Calculated results with some random noise added

Si substituting for Ga directly beside the Sc-on-Ga substitution in wurtzite GaN was studied in approximate HSE06, where its binding energy (positive if they attract) (Sc_Ga(0) + Si_Ga(+1) → Sc_Ga–Si_Ga(+1)) equals 0.05 eV.

The +2 state of interstitial Si in InP (F-43m) (zinc-blende) was studied in approximate r2SCAN, where its migration barrier (in all three dimensions) equals 1.43 eV.

Germanium at an aluminum site paired with a hydrogen interstitial in wurtzite AlN was studied in approximate HSE06, where its binding energy of the neutral pair equals 3.25 eV.

F on O's site next to a vacancy of Al in corundum (Al2O3) was studied in approximate HSE06 (remark: v_Al can rearrange into a lower defect), where its E_B (neutral) equals 7.57 eV.

Substitutional Ti on the Zr sublattice in monoclinic ZrO2 (P21/c) was studied in approximate HSE06, where its depth of the 0/-1 level below the CBM equals 1.85 eV.

The As_Si-O_i pair in α-quartz SiO2 was studied in approximate HSE06 (remark: the host may rearrange around As_Si–O_i(-3); As_Si–O_i(-3) may not be converged), where its binding energy of the -3 complex equals -1.2 eV.

Interstitial Pd atoms, q = +2 in SnO2 (rutile) was studied in approximate r2SCAN, where its kinetic barrier to long-range diffusion (along [0 0 1]) equals 0.59 eV.

Within approximate r2SCAN, vacancy-mediated B_Ga (V_Ga partner) [-3] in β-Ga2O3 is found to have a kinetic barrier to long-range diffusion (along [0 1 0]) of 2.12 eV.

Within approximate HSE06, the 1NN complex of F occupying one O site with a single C atom replacing O in o-HfO2 (Pca21) (remark: the host may rearrange around C_O–F_O(+7); C_O–F_O(+7) may not be converged; the host may rearrange around C_O–F_O(+5); C_O–F_O(+5) may not be converged) is found to have a charge transition level (+7/+5) below the conduction band minimum of 4.19 eV.

Within approximate HSE06, As interstitial carrying total charge +5 in SrTiO3 (tetragonal) is found to have an energy barrier for diffusion (excluding formation) (in all three dimensions) of 1.91 eV.

Within approximate HSE06, the nearest-neighbour configuration of one S atom in place of a host C atom and an interstitial N atom in 4H-SiC (remark: N_i can rearrange into a lower defect) is found to have a pair binding energy at total charge +1 of 1.26 eV.

Zr vacancy in HfZrO4 (Pc) (an ordered alloy) was studied in approximate HSE06 (remark: v_Zr can rearrange into a lower defect), where its energy of the -2/-4 transition below the conduction band bottom equals 3.74 eV.

Substitutional Be on the B site adjacent to substitutional Si on the B site in cubic BAs was studied in approximate HSE06, where its charge-neutral pair binding energy equals 2.71 eV.

Interstitially diffusing C, q = -2 in Y3Al5O12 (garnet) was studied in approximate HSE06, where its kinetic barrier to long-range diffusion (in all three dimensions) equals 1.77 eV.

Within approximate HSE06, Au in interstitial configuration in the -1 charge state in GaP (zinc-blende) is found to have a migration energy (in all three dimensions) of 1.56 eV.

Within approximate HSE06, an aluminum atom occupying a zinc site beside silver in place of one zinc atom in wurtzite ZnO is found to have a reaction energy gain for Ag_Zn(0) + Al_Zn(+1) → Ag_Zn–Al_Zn(+1) of 0.17 eV.